Estimated by a model fitted to DFT

crystal & space group & case & functional & remark & result \\
\hline
HZO (HfZrO4) & Pc & Cu_{i}-Hf_{i}, an ordered alloy & ML-hybrid DFT (HSE06) & shallow levels aren't counted & E(-2/-3) - E_VBM 5.34 eV \\
α-alumina & R-3c & C_{Al}-Cu_{i} & ML-predicted hybrid DFT (HSE06) & shallow levels aren't counted & E(-3/-4) - E_VBM 7.27 eV \\
monoclinic HfO2 & P21/c & Zr on Hf's site next to interstitial K & estimated hybrid DFT (HSE06) & shallow levels aren't counted & E(+1/0) - E_VBM 5.25 eV \\
β-silicon nitride & - & As_{Si}-O_{N} & ML-hybrid DFT (HSE06) & shallow levels aren't counted & E(0/-2) - E_VBM 4.44 eV \\
wurtzite gallium nitride & - & Na_{Ga}-Na_{Ga} & ML-estimated hybrid DFT (HSE06) & shallow levels aren't counted & E(-3/-4) - E_VBM 2.52 eV \\
zincblende SiGe & - & substitutional vanadium on the Ge site neighboring the Na interstitial, an ordered alloy & ML-hybrid DFT (HSE06) & shallow levels aren't counted & E(+2/0) - E_VBM 0.17 eV \\
hexagonal La2O3 & P-3m1 & C on La's site next to Mo on La's site & surrogate hybrid DFT (HSE06) & shallow levels aren't counted & E(0/-2) - E_VBM 3.87 eV \\
zircon-type hafnium silicate & - & La_{Si}-Nb_{Si} & ML-estimated hybrid DFT (HSE06) & shallow levels aren't counted & E(0/-1) - E_VBM 4.96 eV \\
BN & F-43m & Be on B's site next to Cl on N's site & ML-predicted hybrid DFT (HSE06) & shallow levels aren't counted & E(+1/-1) - E_VBM 5.61 eV \\
monoclinic ZrO2 & P21/c & Cl on O's site next to interstitial Ni & ML-estimated hybrid DFT (HSE06) & shallow levels aren't counted & E(0/-1) - E_VBM 4.8 eV \\
sinoite (disilicon dinitride oxide) & - & In_{Si}-Zn_{Si} & surrogate hybrid DFT (HSE06) & shallow levels aren't counted & E(+1/0) - E_VBM 0.18 eV \\
2H-molybdenum disulfide & P63/mmc & Ge_{Mo}-Si_{Mo} & surrogate hybrid DFT (HSE06) & shallow levels aren't counted & E(0/-1) - E_VBM 0.11 eV \\